Estimated by a model fitted to DFT

A Be–Hf defect pair (Be_Al–Hf_Al) in theta-Al2O3 was studied in ML-estimated HSE, where its binding energy (positive if they attract) (Fermi level at the valence band's top) equals -0.22 eV. Within ML-HSE, a Mg–Re defect pair (Mg_Si–Re_Si) in 4H-SiC is found to have a binding energy (positive if they attract) (Mg_Si(-1) + Re_Si(+1) → Mg_Si–Re_Si(0)) of 1.74 eV. An Al–O defect pair (Al_C–O_i) in cubic diamond (C) was studied in surrogate HSE, where its binding energy (positive if they attract) (Al_C(-1) + O_i(0) → Al_C–O_i(-1)) equals 0.91 eV. B on Si's site next to S on Si's site in diamond cubic Si (space group Fd-3m) was studied in estimated HSE, where its binding energy (positive if they attract) (B_Si(-1) + S_Si(+2) → B_Si–S_Si(+1)) equals 0.8 eV. A Re–Cl defect pair (Re_Ga–Cl_i) in GaSb was studied in ML-estimated HSE, where its binding energy (positive if they attract) (Re_Ga(0) + Cl_i(-1) → Re_Ga–Cl_i(-1)) equals 0.45 eV. A Fe–N defect pair (Fe_i–N_i) in wurtzite BeO (space group No. 186) was studied in ML-HSE, where its binding energy (positive if they attract) (Fe_i(+1) + N_i(0) → Fe_i–N_i(+1)) equals 2.67 eV. Within surrogate HSE, an Al–Be defect pair (Al_Ga–Be_Ga) in InGaZnO4 (space group No. 10) (long-range-ordered alloy) is found to have a binding energy (positive if they attract) (between neutral defects) of 0.04 eV. Within ML-estimated HSE, a Re–vacancy defect pair (Re_Hf–V_Hf) in HfZrO4 (space group No. 7) (long-range-ordered alloy) is found to have a binding energy (positive if they attract) (Re_Hf(+3) + v_Hf(-1) → Re_Hf–v_Hf(+2)) of 0.86 eV. Within estimated HSE, a Be–N defect pair (Be_Hf–N_O) in baddeleyite-type HfO2 is found to have a binding energy (positive if they attract) (Be_Hf(+1) + N_O(+4) → Be_Hf–N_O(+5)) of 3.62 eV. Within ML-predicted HSE, an Al–O defect pair (Al_Mo–O_i) in 2H-MoS2 (space group No. 194) is found to have a binding energy (positive if they attract) (Fermi level at the valence band's top) of 0.49 eV. Within estimated HSE, a C–O defect pair (C_Te–O_i) in CdTe is found to have a binding energy (positive if they attract) (Fermi level at mid-gap) of 0.5 eV. An In–Re defect pair (In_Ga–Re_Ga) in GaAs was studied in ML-estimated HSE, where its binding energy (positive if they attract) (In_Ga(0) + Re_Ga(-1) → In_Ga–Re_Ga(-1)) equals 0.03 eV. Interstitial Cr next to interstitial vanadium (V, which isn't a vacancy) in wurtzite GaN (space group P63mc) was studied in estimated HSE, where its binding energy (positive if they attract) (Fermi level at the conduction band's bottom) equals 1.36 eV. An Al–Ni defect pair (Al_i–Ni_i) in rhombohedral perovskite LaAlO3 was studied in estimated HSE, where its binding energy (positive if they attract) (Fermi level at the valence band's top) equals -1.97 eV. Within surrogate HSE, Sn on Ti's site next to a vacancy of Ti in rutile TiO2 (space group P42/mnm) is found to have a binding energy (positive if they attract) (Fermi level at mid-gap) of -0.04 eV. Ga on O's site next to Sn on Si's site in α-quartz SiO2 (space group P3221) was studied in ML-HSE, where its binding energy (positive if they attract) (Ga_O(-1) + Sn_Si(0) → Ga_O–Sn_Si(-1)) equals 1.14 eV.